Ac3O2S3 (I4/mmm), (101) surface | ML-r²SCAN+rVV10 | valence band maximum below the vacuum level 4.56 eV
Al(001) on ZnTiO3(10−14) (ilmenite structure) | ML-r²SCAN+rVV10 with HSE06 band edges | electron barrier height 0.83 eV
amorphous In38Te32Zn23Ga7 oxide | ML-r²SCAN+rVV10 (remark: a learned potential made the glass) | Young's modulus (Y) 75 GPa
NaBi12H20 (I23, no. 197) | ML-r2SCAN | formation energy per atom 0.08 eV/atom
SnOF2 (Pca21), B on F's site | ML-HSE06 (remark: further charges may be stable) | (0/1+) charge transition level above the VBM 3.23 eV
BaCa7Al4Nb4O24 (P-4) | ML-PBE0 (remark: without LO-TO splitting) | highest phonon wavenumber at q = 0 (without LO–TO splitting) 875 1/cm
Sr3GeO5 (P4/ncc), Ga on Ge's site, in the growth that favours it most | ML-r²SCAN with HSE06 band edges (remark: further charges may be stable) | formation energy for E_F in the middle of the band gap -0.65 eV
HfRe3CoIr3 (P-6m2), neutral Ir vacancy, Ir-rich | ML-r2SCAN | defect formation enthalpy ΔH_f 2.87 eV
Bi6MoO12 (R-3, no. 148), Bi_Mo + Mo_Bi antisite pair, charge: 0 | ML-r2SCAN | energy cost of swapping two nearby atoms 1.11 eV
YCu6Ge2 (P4/mmm, no. 123) | ML-r2SCAN | bulk modulus K 124 GPa
LaYPd2As2 (10-12) (P-3m1, no. 164) | ML-r2SCAN | workfunction 3.41 eV
amorphous Ta83Fe17 oxide | ML-r²SCAN+rVV10 (remark: a learned potential made the glass) | Young's modulus (Y) 91 GPa
Ba0.5Sr0.5TiO3/Ba0.5Sr0.5ZrO3 on SrTiO3(001) | an ML model of a dielectric-dependent hybrid + spin-orbit coupling (remark: this method failed a lab check) | ΔE_c (second layer relative to the first layer) 1.49 eV
amorphous Si-La-Y-Ti-O-N (cation ratio Si:La:Y:Ti = 50:28:15:7, N/(N+O) = 0.31) | ML-r2SCAN (remark: a learned potential made the glass) | predicted gap with tail states 2.68 eV
CaSi electrode on a-HfO2 | ML-r2SCAN (remark: a learned potential made the glass; this method failed a lab check) | Φ_m,eff 3.27 eV
Ca3AlN3 (20-1) (P21/m, no. 11) | ML-r2SCAN | valence band maximum below the vacuum level 2.55 eV